{"formula": "Mg2Ti3Se8", "sg": "P213", "case": "O on Se's site, in the growth that favours it most", "xc": "ML-r²SCAN with HSE06 band edges", "remark": "further charges may be stable", "energy of defect formation with the Fermi level at the gap centre [eV]": 0.96}
{"formula": "orthorhombic ZrFeAu2", "sg": "Pbam", "case": "point defect Va_Fe^0, in the iron-rich limit", "xc": "ML-r2SCAN meta-GGA", "defect formation energy [eV]": 0.60}
{"formula": "BiCdZnO2(VO4)", "sg": "Pnma", "case": "(212) surface", "xc": "ML-DFT (PBEsol)", "γ_surf [J m-2]": 0.62}
{"formula": "orthorhombic VRh2Ir", "sg": "Ama2", "xc": "ML-r2SCAN meta-GGA", "unscreened plasma frequency [eV]": 4.72}
{"formula": "amorphous Zn73Al14Ge13 oxide", "xc": "ML-r2SCAN meta-GGA", "remark": "a learned potential made the glass", "static dielectric constant": 11.3}
{"formula": "orthorhombic Zn4In", "sg": "Cmcm", "case": "(110) surface plane", "xc": "ML-r2SCAN meta-GGA", "γ_surf [J m-2]": 0.57}
{"formula": "Li2Ta3S6", "sg": "P63/mmc", "xc": "ML-r2SCAN meta-GGA", "ΔHf [eV atom⁻¹]": -1.40}
{"formula": "monolayer h-BN on Tl(0001)", "xc": "ML-r²SCAN+rVV10", "ideal work of separation (unrelaxed) [J m-2]": 0.28}
{"formula": "Ga0.4375In0.5625As/Ge0.875Si0.125 interface on a (001) GaAs substrate", "xc": "ML-HSE06 + SOC", "remark": "this method failed a lab check", "band offset VBM(first layer) − VBM(second layer) [eV]": -0.25}
{"formula": "MnAs2S4", "sg": "C2/m", "case": "S on As's site", "xc": "ML-DD-RSH-CAM", "remark": "further charges may be stable", "acceptor level (0/1-) above Ev [eV]": 0.64}
{"formula": "trigonal GaAl4P5", "sg": "P3m1", "case": "temperature: 300", "xc": "ML-r2SCAN meta-GGA", "r2SCAN-BTE orientationally averaged lattice thermal conductivity at room temperature in the isotopically pure limit [W/mK]": 53}
{"formula": "CdInAsTe", "sg": "R3m", "case": "As vacancy", "xc": "ML-r²SCAN+rVV10 with HSE06 band edges", "remark": "further charges may be stable", "acceptor level (0/1-) above Ev [eV]": 0.59}
{"formula": "InB15As8P8", "sg": "C2", "xc": "ML-r2SCAN meta-GGA", "estimated bandgap [eV]": 1.02}
{"formula": "melt-quenched amorphous As18Ga12Ta12Se43S15", "xc": "ML-r²SCAN+D3", "remark": "a learned potential made the glass", "formation energy per atom (ΔEf) [eV atom⁻¹]": -0.47}
{"formula": "orthorhombic In3PtMg3", "sg": "Imm2", "xc": "ML-r2SCAN meta-GGA", "unscreened plasma frequency [eV]": 5.73}
{"formula": "Sn2MoO4", "sg": "P42/m", "case": "F on O's site", "xc": "ML-HSE06 hybrid DFT", "remark": "further charges may be stable", "donor level (1+/0) above Ev [eV]": 1.14}